# Predictions of a model fitted to DFT for possibly hypothetical materials (not simulated directly)

## Nb(110) grown on Ti$_2$AlN(0001)
ML-r2SCAN+rVV10 results
remark: this method failed a lab check
separation work: 4.68 J/m2

## Fe$_4$MgGe (103) (space group #123)
ML-r2SCAN meta-GGA results
work function φ: 4.29 eV

## Al0.75Ga0.25As/AlAs on GaAs0.5P0.5(001)
ML-HSE06 with spin–orbit coupling results
remark: this method failed a lab check
ΔE$_c$ (AlAs relative to Al$_{0.75}$Ga$_{0.25}$As): -0.15 eV

## non-crystalline Co$_{69}$Hf$_{20}$W$_{11}$ (at.%)
ML-r2SCAN meta-GGA results
remark: a learned potential made the glass
volumetric mass density: 12.12 g/cm³